Estimates, from a fitted model

Columns: ML-estimated band gap [eV]; ML-estimated shear modulus [GPa]
BaHgGeS4 (Ama2): 3.13, 17.1
RbTaSe2S7: 1.82, 9.5
La4O4S3: 2.79, 38.7
Ba2SbPO5: 2.83, 26.5
SbAuS4: 1.37, 13.7
Te3P2SO2F12: 3.18, 7.1
Cd3Te2Cl2: 2.57, 11.8
BaZr0.7Mn0.3O3: 2.82, 97
Lu0.48Ho0.52VO4: 3.67, 54
Al0.95Ga0.05GeTe: 1.39, 19.7
NbAl0.94Ga0.06O4: 4.56, 81
CaZnS0.7Se0.3O: 3.45, 34.8
Eu2Si2O7: 3.45, 54
Ti0.96Ta0.04O2: 3.29, 94
Cu3Zn2Ga3S8: 2.51, 35.5
VLi2I3O11: 2.56, 20.5